Estimates for ideal, clean interfaces

hexagonal Hf3Al3C5(0001) grown on orthorhombic lanthanum indate (100)
functional: estimated r2SCAN+rVV10
remark: this method failed a lab check: work of separation
work of separation W_sep: 3.17 J/m²

Mg(0001) on TaSi2(0001) (C40 structure)
functional: estimated r2SCAN+rVV10
remark: this method has passed no lab check, and failed one on pairs that react
work of separation W_sep: 2.16 J/m²

tetragonal cobalt distannide (101) grown on orthorhombic phosphorus pentoxide (100)
functional: estimated r2SCAN+rVV10
remark: this method failed a lab check: work of separation
work of separation W_sep: 0.22 J/m²

tetragonal NbGa3(001) grown on hexagonal zinc oxide (11-20)
functional: estimated r2SCAN+rVV10
remark: this method failed a lab check: work of separation
work of separation W_sep: 1.92 J/m²

cubic cobalt aluminide (110) grown on cubic strontium zirconate (100)
functional: estimated r2SCAN+rVV10
remark: this method failed a lab check: work of separation
work of separation W_sep: 1.7 J/m²

Fm-3m Co(111) on I-42d CuAlS2(101)
functional: estimated r2SCAN+rVV10
remark: this method failed a lab check: work of separation
work of separation W_sep: 1.61 J/m²

rhombohedral thallium bismuth sulfide (01-12) grown on cubic gallium arsenide (100)
functional: estimated r2SCAN+rVV10
work of separation W_sep: 0.84 J/m²

orthorhombic Hf3AlN(010) grown on orthorhombic potassium peroxide (110)
functional: estimated r2SCAN+rVV10
remark: this method failed a lab check: work of separation
work of separation W_sep: 1.94 J/m²

hexagonal titanium(0001) grown on monoclinic tricalcium tungstate (10-1)
functional: estimated r2SCAN+rVV10
remark: this method failed a lab check: work of separation
work of separation W_sep: 3.06 J/m²

tetragonal SrGa4(101) grown on cubic vanadium(110)
functional: estimated r2SCAN+rVV10
work of separation W_sep: 3.21 J/m²

orthorhombic tantalum monoboride (010) grown on trigonal platinum diselenide (0001)
functional: estimated r2SCAN+rVV10
work of separation W_sep: 2.87 J/m²

strontium(111)–barium tungstate (101) (scheelite structure) interface
functional: estimated r2SCAN+rVV10
remark: this method failed a lab check: a work of adhesion's change between two substrates
work of separation W_sep: 0.75 J/m²